Surrogate-model predictions (not simulated directly):

We ran ML-r2SCAN with HSE06 band edges on Bi_Nb in Nb2Ca4O9 (P2_1/c) (in the growth that favours it most) (remark: further charges may be stable) and found that its defect formation energy at mid-gap is 0.9 eV.

When Mg on Sr's site in Ca3Sr3Sb2N2 (P63/mmc) (in the growth that favours it most) is calculated with ML-r2SCAN+rVV10 with HSE06 band edges (remark: further charges may be stable), the defect formation energy at mid-gap is 0.8 eV.

We ran ML-r2SCAN with HSE06 band edges on Ba_Si in Ba2Si3O8 (dibarium trisilicate) (P4_332) (in the growth that favours it most) (remark: further charges may be stable) and found that its defect formation energy at mid-gap is 4.2 eV.

We ran ML-r2SCAN with HSE06 band edges on Cu_Zn in Zn3TeS2 (Cc) (in the growth that favours it most) (remark: further charges may be stable) and found that its defect formation energy at mid-gap is 0.1 eV.

We ran ML-r2SCAN with HSE06 band edges on interstitial Zr in Zr3O3N2 (Cm) (in the growth that favours it most) (remark: further charges may be stable) and found that its defect formation energy at mid-gap is 1.3 eV.

We ran ML-r2SCAN with HSE06 band edges on V_Na in NaHf2P3O12 (R-3c) (in the growth that favours it most) (remark: further charges may be stable) and found that its defect formation energy at mid-gap is -0.7 eV.

We ran an ML model of the study of a defect (r2SCAN+rVV10, against HSE06's band edges) on Cl_Se in ZnMgSe2 (P-4m2) (remark: further charges may be stable) and found that its mid-gap defect formation energy in the most favourable chemical-potential limit is 0.2 eV.

When As_Ca in Ca9As2Se6 (Cmcm) (in the growth that favours it most) is calculated with ML-r2SCAN with HSE06 band edges (remark: further charges may be stable), the defect formation energy at mid-gap is 2.1 eV.

When antisite Pb on the Ce sublattice in Pb3CeTi2O9 (Cm) (at the chemical potential limit most favorable to the defect) is calculated with ML-r2SCAN with HSE06 band edges (remark: further charges may be stable), the defect formation energy at mid-gap is 0.4 eV.

We ran ML-r2SCAN+rVV10 with HSE06 band edges on Fe_Be in CdZnBe3Te5 (P-1) (in the growth that favours it most) (remark: further charges may be stable) and found that its defect formation energy at mid-gap is 0.5 eV.

When H_i in MgSe2O5 (magnesium diselenite) (Pbcn) (in the growth that favours it most) is calculated with ML-r2SCAN with HSE06 band edges (remark: further charges may be stable), the defect formation energy at mid-gap is 1.3 eV.

We ran ML-r2SCAN with HSE06 band edges on Nb_N in NbMg2N3 (Imm2) (in the growth that favours it most) (remark: further charges may be stable) and found that its defect formation energy at mid-gap is 3.9 eV.

We ran ML-r2SCAN with HSE06 band edges on V_Ba in PbBaTeO6 (P312) (in the growth that favours it most) (remark: further charges may be stable) and found that its defect formation energy at mid-gap is 4.4 eV.

We ran ML-r2SCAN with HSE06 band edges on Nd replacing Ag in Ag2Hg2GeO5 (R3c) (at the chemical potential limit most favorable to the defect) (remark: further charges may be stable) and found that its defect formation energy at mid-gap is 1.0 eV.

When Ga_Zr in ZrO2 (zirconia) (P2_1/c) is calculated with an ML model of the study of a defect (r2SCAN, against HSE06's band edges) (remark: further charges may be stable), the mid-gap defect formation energy in the most favourable chemical-potential limit is 0.9 eV.

When H_i in Bi2TeSe2 (R-3m) (in the growth that favours it most) is calculated with ML-r2SCAN+rVV10 with HSE06 band edges (remark: further charges may be stable), the defect formation energy at mid-gap is 1.2 eV.

We ran ML-r2SCAN+rVV10 with HSE06 band edges on H_i in HgCu2Rb2GeTe4 (P3) (in the growth that favours it most) (remark: further charges may be stable) and found that its defect formation energy at mid-gap is 1.4 eV.

We ran an ML model of the study of a defect (r2SCAN, against HSE06's band edges) on Sb_Se in MgCu2SiSe3S (Cm) (remark: further charges may be stable) and found that its mid-gap defect formation energy in the most favourable chemical-potential limit is 1.5 eV.

When Cu_O in Zn2Cu2O3 (P2) (in the growth that favours it most) is calculated with ML-r2SCAN with HSE06 band edges (remark: further charges may be stable), the defect formation energy at mid-gap is 2.1 eV.

When interstitial Al in K5AuAs2 (P63/mmc) (in the growth that favours it most) is calculated with ML-r2SCAN+rVV10 with HSE06 band edges (remark: further charges may be stable), the defect formation energy at mid-gap is 1.8 eV.

We ran ML-r2SCAN with HSE06 band edges on Sm_Bi in Bi3SbO7 (P-1) (in the growth that favours it most) (remark: further charges may be stable) and found that its defect formation energy at mid-gap is 0.2 eV.

When Si on In's site in Y3InSiSe7 (P63) (in the growth that favours it most) is calculated with ML-r2SCAN+rVV10 with HSE06 band edges (remark: further charges may be stable), the defect formation energy at mid-gap is 1.1 eV.

When N on S's site in Ag2HgGeTe2S2 (C2) (in the growth that favours it most) is calculated with ML-r2SCAN+rVV10 with HSE06 band edges (remark: further charges may be stable), the defect formation energy at mid-gap is 2.9 eV.

When N_O in In6PtGe2O9 (Fm-3m) (in the growth that favours it most) is calculated with ML-r2SCAN with HSE06 band edges (remark: further charges may be stable), the defect formation energy at mid-gap is 1.8 eV.

We ran ML-r2SCAN with HSE06 band edges on V_As in Mg2Si2AsSb3 (P6_3mc) (in the growth that favours it most) (remark: further charges may be stable) and found that its defect formation energy at mid-gap is 2.1 eV.

When interstitial O in Sr2CdO2Br2 (C2/m) (in the growth that favours it most) is calculated with ML-r2SCAN with HSE06 band edges (remark: further charges may be stable), the defect formation energy at mid-gap is 1.8 eV.

When Se_Tl in GaTl3Se3 (P2_1/m) (in the growth that favours it most) is calculated with ML-r2SCAN+rVV10 with HSE06 band edges (remark: further charges may be stable), the defect formation energy at mid-gap is 1.1 eV.

When Br on Se's site in Bi2Se3 (C2/m) (in the growth that favours it most) is calculated with ML-r2SCAN+rVV10 with HSE06 band edges (remark: further charges may be stable), the defect formation energy at mid-gap is -0.1 eV.

When F_S in AlAgP2S6 (Fdd2) (in the growth that favours it most) is calculated with ML-r2SCAN with HSE06 band edges (remark: further charges may be stable), the defect formation energy at mid-gap is 1.4 eV.

When H_i in GeC (germanium carbide) (F-43m) is calculated with an ML model of the study of a defect (r2SCAN, against HSE06's band edges) (remark: further charges may be stable), the mid-gap defect formation energy in the most favourable chemical-potential limit is 2.7 eV.

We ran an ML model of the study of a defect (r2SCAN+rVV10, against HSE06's band edges) on F on Te's site in Cd7ZnTe8 (F-43m) (remark: further charges may be stable) and found that its mid-gap defect formation energy in the most favourable chemical-potential limit is 1.4 eV.